Rough figures, taken from calculations and perturbed at random

Task: estimate the approximate hybrid DFT (HSE06) result for an indium substitutional on hafnium complexed with a titanium substitutional on hafnium in monoclinic HfO₂ in No. 14 (remark: the host may rearrange around In_Hf–Ti_Hf(+1); the host may rearrange around In_Hf(+1)).
Answer: binding energy (positive if they attract) (Fermi level at the host's own trapped hole's level) -0.46 eV